According to ML-r2SCAN, BaCS3 in R-3c (at 300 K) has a median free path (heat carriers) of 10.7 nm.